Estimates for ideal, clean interfaces

We ran ML-predicted r2SCAN+rVV10 on a film of tetragonal Ba₂Nb₅O₉(001) on tetragonal Ca₄Sb₂O(001) (remark: this method failed a lab check: work of separation) and found that its work of separation (WoS) is 0.89 J/m².
We ran ML-predicted r2SCAN+rVV10 on a film of rock-salt InTe(100) on CsCl-type LiTl(100) and found that its work of separation (WoS) is 1.03 J/m².
We ran ML-predicted r2SCAN+rVV10 on Hf-ended aluminium diboride-type HfB₂(0001) with an Ir(001) overlayer (remark: this method has passed no lab check, and failed one on pairs that react) and found that its interfacial cleavage energy is 7.08 J/m².
We ran ML-predicted r2SCAN+rVV10 on Pm-3m Ti3AlC(100) on I4/mmm Ba3In2O6(001) (remark: this method failed a lab check: work of separation) and found that its work of separation (WoS) is 2.22 J/m².